crystal & symmetry & case & functional & remark & result \\
\hline
(0001)-oriented Be$_{12}$C$_5$MgN$_2$ surface & R$\bar{3}$m, rhombohedral & from the bulk band edges & ML-r2SCAN meta-GGA & - & ionization potential 3.4 eV \\
Ca$_2$HfRh$_3$ & P6$_3$/mmc, hexagonal & - & ML-r2SCAN meta-GGA & - & bulk modulus 111 GPa \\
Br$_2$ILi$_6$N & C2/m, monoclinic & - & ML-r2SCAN meta-GGA & - & electronic permittivity 3.5 \\
SiW$_2$ & Cm, monoclinic & - & ML-r2SCAN meta-GGA & - & bulk modulus 281 GPa \\
Ca4Ta2Pd13Au3 & P4/mmm & - & ML-r2SCAN meta-GGA & - & bulk modulus 125 GPa \\
Ta3Co & Pm-3n & (211) surface & ML-r2SCAN meta-GGA & - & surface energy 2.8 J/m² \\
Cd(0001) on ZrO2(101) (tetragonal zirconia structure) & - & - & ML-r²SCAN+rVV10 with HSE06 band edges & - & electron barrier 1.2 eV \\
Re impurity in Al at T = 650 K & - & - & ML-r2SCAN meta-GGA & - & free energy of segregation to grain boundaries -0.3 eV \\
amorphous Ta$_{44}$Sb$_{26}$C$_{30}$ (at.%) & - & - & ML-r²SCAN+rVV10 & a learned potential made the glass & density 10.6 g/cm³ \\
(2$\bar{2}$1)-oriented Gd$_2$O$_5$Si surface & P1, triclinic & from the bulk band edges & ML-r2SCAN meta-GGA & - & ionization potential 6.4 eV \\
amorphous As$_{17}$Te$_{13}$S$_{70}$ (at.%) & - & - & ML-HSE06 hybrid DFT & a learned potential made the glass & estimated gap without tail states 2.3 eV \\
hexagonal MoTe$_2$(0001) covered by Cu$_2$MgSiSe$_4$(010) & - & - & ML-r²SCAN+rVV10 with HSE06 band edges & - & valence offset (film less substrate) -0.4 eV \\